# Predictions of a model fitted to DFT (not calculations)

When Gd$_{2}$Ir$_{3}$Al$_{9}$ (space group #63) is calculated with ML-r2SCAN, the predicted bandgap is 0.0 eV.